Estimates, from a fitted model

For each compound: ML-estimated electrical resistivity [μΩ·cm]; ML-estimated coefficient of thermal conductivity [W/(m K)]; ML-estimated Debye temperature [kelvin]
PrSiB2Rh2: 68 16 370
LuSnRh: 78 12 250
YAgGe: 97 2.4 340